ML-r2SCAN meta-GGA predicts that a neutral vacant In site (Va_In) in orthorhombic In₈Ag₃Sn₁₀Po₂ [#47] (In-rich conditions) has a formation enthalpy of 0.30 eV.

ML-r2SCAN meta-GGA predicts that a neutral vacant In site (Va_In) in orthorhombic La-Ni-In compound LaNiIn [#62] (In-rich conditions) has a formation enthalpy of 1.96 eV.

ML-r²SCAN+U predicts that a neutral vacant O site (Va_O) in monoclinic Co₂NbO₃(PO₄) [#8] (O-rich conditions) has a formation enthalpy of 4.90 eV.

ML-r2SCAN meta-GGA gives a neutral vacant P site (Va_P) in tetragonal vanadium phosphide V₃P₂ [#83] (P-rich conditions) a formation enthalpy of 3.58 eV.

ML-r2SCAN meta-GGA gives a neutral vacant O site (Va_O) in monoclinic thallium nickel oxide Tl₂Ni₃O₁₀ [#14] (O-rich conditions) a formation enthalpy of 0.22 eV.

ML-r²SCAN+U predicts that a neutral O vacancy in FeNb3O6 [R-3] (O-rich) has a formation enthalpy of 5.43 eV.

ML-r2SCAN meta-GGA gives a neutral vacant Se site (Va_Se) in orthorhombic Er₃CuSb₃Te₃Se₃ [#31] (Se-rich conditions) a formation enthalpy of 3.09 eV.

ML-r2SCAN meta-GGA predicts that a neutral vacant B site (Va_B) in orthorhombic yttrium boride Y₃B [#62] (B-rich conditions) has a formation enthalpy of 1.31 eV.

ML-r2SCAN meta-GGA predicts that a neutral vacant Al site (Va_Al) in cubic Cu-Au-Al compound CuAu₆Al₂ [#225] (Al-rich conditions) has a formation enthalpy of 1.03 eV.

ML-HSE06+D3 gives a neutral S vacancy in NiSnS3 [R-3] (S-rich) a formation enthalpy of 1.99 eV.

ML-r2SCAN meta-GGA gives a neutral vacant Zn site (Va_Zn) in cubic Zn-Rh compound ZnRh₃ [#221] (Zn-rich conditions) a formation enthalpy of 2.48 eV.

ML-r2SCAN meta-GGA predicts that a neutral N vacancy in Y9In3N2 [P-3m1] (N-rich) has a formation enthalpy of 4.23 eV.

ML-r²SCAN+rVV10 predicts that a neutral vacant Te site (Va_Te) in tetragonal GaSiTe [#81] (Te-rich conditions) has a formation enthalpy of 2.75 eV.

ML-r2SCAN meta-GGA predicts that a neutral vacant Sr site (Va_Sr) in tetragonal strontium titanium oxide Sr₂TiO₄ [#139] (Sr-rich conditions) has a formation enthalpy of 8.93 eV.

ML-r2SCAN meta-GGA gives a neutral Ir vacancy in Ir4Si5 [P21/m] (Ir-rich) a formation enthalpy of 2.52 eV.

ML-r2SCAN meta-GGA predicts that a neutral vacant vanadium site (Va_V) in monoclinic zinc vanadium oxide Zn₃V₂O₈ [#15] (V-rich conditions) has a formation enthalpy of 12.40 eV.

ML-r2SCAN meta-GGA predicts that a neutral vacant Li site (Va_Li) in monoclinic potassium lithium molybdenum sulfide KLi₃MoS₄ [#3] (Li-rich conditions) has a formation enthalpy of 2.31 eV.

ML-r2SCAN meta-GGA gives a neutral vacant N site (Va_N) in tetragonal Mg₄Sb₂N [#139] (N-rich conditions) a formation enthalpy of 1.99 eV.

ML-r²SCAN+rVV10 predicts that a neutral vacant Ag site (Va_Ag) in orthorhombic Ag₂GeSeTe₂ [#44] (Ag-rich conditions) has a formation enthalpy of 0.20 eV.

ML-r2SCAN meta-GGA predicts that a neutral Dy vacancy in DyRuAs [Pnma] (Dy-rich) has a formation enthalpy of 3.59 eV.

ML-r2SCAN meta-GGA gives a neutral vacant O site (Va_O) in monoclinic K₃Nd₃Sc₂Bi₂O₁₃ [#4] (O-rich conditions) a formation enthalpy of 1.96 eV.

ML-r2SCAN meta-GGA predicts that a neutral vacant O site (Va_O) in orthorhombic SrBiO₂I [#62] (O-rich conditions) has a formation enthalpy of 3.92 eV.

ML-r²SCAN+rVV10 predicts that a neutral vacant Ag site (Va_Ag) in trigonal Rb₂AgPbBiTe₄ [#156] (Ag-rich conditions) has a formation enthalpy of 0.55 eV.

ML-r2SCAN meta-GGA gives a neutral vacant Ir site (Va_Ir) in tetragonal La-Ir-In compound LaIrIn₅ [#123] (Ir-rich conditions) a formation enthalpy of 1.77 eV.

ML-r2SCAN meta-GGA predicts that a neutral vacant Cd site (Va_Cd) in orthorhombic cadmium iridium oxide CdIrO₃ [#62] (Cd-rich conditions) has a formation enthalpy of 2.72 eV.

ML-r2SCAN meta-GGA gives a neutral Bi vacancy in La4BiTe3 [I4/mmm] (Bi-rich) a formation enthalpy of 3.63 eV.

ML-r2SCAN meta-GGA gives a neutral vacant Zn site (Va_Zn) in orthorhombic La-Au-Zn compound LaAuZn₃ [#63] (Zn-rich conditions) a formation enthalpy of 0.93 eV.

ML-r²SCAN+rVV10 gives a neutral vacant Li site (Va_Li) in monoclinic Li₅V₅Br₄Cl₆F₂₀ [#4] (Li-rich conditions) a formation enthalpy of 5.20 eV.

ML-r2SCAN meta-GGA predicts that a neutral vacant Ba site (Va_Ba) in tetragonal Ba-Pd-In compound BaPdIn₆ [#123] (Ba-rich conditions) has a formation enthalpy of 3.25 eV.

ML-r2SCAN meta-GGA gives a neutral vacant O site (Va_O) in hexagonal CaAl₉TiO₁₅(BO₃) [#176] (O-rich conditions) a formation enthalpy of 6.39 eV.

ML-r2SCAN meta-GGA gives a neutral vacant O site (Va_O) in triclinic iron bismuth oxide Fe₃BiO₇ [#2] (O-rich conditions) a formation enthalpy of 1.35 eV.

ML-r2SCAN meta-GGA gives a neutral vacant O site (Va_O) in monoclinic CaSiO₂ [#11] (O-rich conditions) a formation enthalpy of 5.78 eV.